{"compound": "amorphous Mg23Te44S33", "method": "ML-r²SCAN", "remark": "a learned potential made the glass", "total dielectric constant (electronic + ionic)": 21}
{"compound": "Ta(110) on ZnF2(100) (rutile structure)", "method": "ML-r²SCAN+rVV10", "remark": "this method failed a lab check", "ideal work of separation [J/m²]": 2.2}
{"compound": "silicon nitride (10-10) (P31c) deposited on CaGeN2 (110) (I-42d), coincidence cell 2", "method": "ML-r²SCAN+rVV10", "remark": "this method failed a lab check", "ideal work of separation [J/m²]": 2.9}
{"compound": "amorphous SiO2/HfO2 with an oxide layer of 50% Mo and 50% Sc", "method": "ML-r²SCAN", "remark": "a learned potential made the glass; this method failed a lab check; the HfO2 is largely crystalline", "threshold voltage shift ΔV_th [V]": -0.16}
{"compound": "monoclinic AuSnSbTe3", "space_group": "P21/m", "method": "ML-HSE", "estimated band gap [eV]": 0.3}
{"compound": "tetragonal Ca2ZrSi2(110) surface", "space_group": "P4/mbm", "method": "ML-r²SCAN", "workfunction [eV]": 2.7}
{"compound": "In0.9375Ga0.0625As/In0.125Al0.625Ga0.25As0.1875Sb0.8125 on GaSb(001)", "method": "ML-HSE06 + spin-orbit coupling", "remark": "this method failed a lab check", "valence band offset E_v(first layer) − E_v(second layer) [eV]": -0.2}
{"compound": "Ag2ZnGeS4", "space_group": "I-4", "system": "Cu on Zn's site, in the growth that favours it most", "method": "ML-r²SCAN with HSE06 band edges", "remark": "further charges may be stable", "formation energy with the Fermi level at midgap [eV]": 0.1}
{"compound": "junction between β-AlxIn1−xGaO3 (x = 0.5) and β-Ga2O3 on β-Al0.25Ga1.75O3(001)", "method": "an ML model of a dielectric-dependent hybrid + spin-orbit coupling", "remark": "this method failed a lab check", "conduction band offset E_c(second layer) − E_c(first layer) [eV]": 0.1}
{"compound": "GeMo2O8", "space_group": "P2/c", "method": "ML-HSE", "total (electronic + ionic) dielectric constant": 15}
{"compound": "Ag on AlN(10-10)", "method": "ML-r²SCAN with HSE06 band edges", "remark": "this method failed a lab check", "n-type Schottky barrier [eV]": 3.1}
{"compound": "body-centered cubic Sr", "system": "W as a dilute alloying solute", "method": "ML-r²SCAN", "impurity solution energy relative to its pure element [eV]": 2.6}
{"compound": "tetragonal ordered Cd0.5Zn0.5GeAs2", "space_group": "I-4", "system": "point defect V(Zn)⁰, Zn-rich", "method": "ML-r²SCAN", "formation energy [eV]": 2.1}
{"compound": "junction between β-(AlxGa1−x)2O3 (x = 0.625) and β-Al0.25In0.25Ga1.5O3 on β-AlIn0.25Ga0.75O3(001)", "method": "an ML model of a dielectric-dependent hybrid + spin-orbit coupling", "remark": "this method failed a lab check", "valence band offset E_v(first layer) − E_v(second layer) [eV]": -0.2}
{"compound": "rhombohedral HgGa4As4S", "space_group": "R3m", "system": "point defect V(S)", "method": "ML-DD-RSH-CAM", "remark": "further charges may be stable", "charge-state transition level (−/0) referenced to the VBM [eV]": 1.1}
{"compound": "trigonal InPS3", "space_group": "P-31m", "system": "point defect V(S)⁰, S-rich", "method": "ML-HSE06+D3", "formation energy [eV]": 1.5}
{"compound": "HgCd3Ta4Se14", "space_group": "Pmna", "system": "neutral Se vacancy, Se-rich", "method": "ML-HSE", "formation energy [eV]": 1.2}
{"compound": "rubidium iodide (100) (Fm-3m) on top of KTbS2 (10-14) (R-3m)", "method": "ML-r²SCAN+rVV10 with HSE06 band edges", "remark": "4f levels left out", "valence band offset E_v(film) − E_v(substrate) [eV]": -0.8}
{"compound": "amorphous Y55P45 oxide", "method": "ML-r²SCAN with HSE06's shift", "remark": "a learned potential made the glass; this method failed a lab check", "estimated band gap energy by the Tauc method [eV]": 6.6}
{"compound": "monoclinic Ba2Pd2Al3", "space_group": "C2/m", "system": "point defect V(Pd)⁰, Pd-rich", "method": "ML-r²SCAN", "formation energy [eV]": 2.3}
{"compound": "triclinic Ba16Ti12Mn3PbO48", "space_group": "P-1", "method": "ML-r²SCAN", "estimated band gap [eV]": 1.6}
{"compound": "junction between BaxCa1−xHfO3 (x = 0.5) and YScxIn1−xO3 (x = 0.25) on NdScO3(001)", "method": "an ML model of a dielectric-dependent hybrid + spin-orbit coupling", "remark": "this method failed a lab check", "valence band offset E_v(first layer) − E_v(second layer) [eV]": -0.6}
{"compound": "Pt2Si on SiGe(110)", "method": "ML-r²SCAN", "areal energy density of the interface [J/m²]": 0.6}
{"compound": "ML molybdenum diselenide on a silver (100) electrode", "method": "ML-r²SCAN+rVV10", "W_ad (unrelaxed) [J/m²]": 0.8}